Output of a DFT surrogate for real and hypothetical materials (not calculations).

| formula | space group | functional | rigidity modulus [GPa] |
|---|---|---|---|
| CePaTe4 | Imm2 | ML-DFT (r2SCAN) | 28.4 |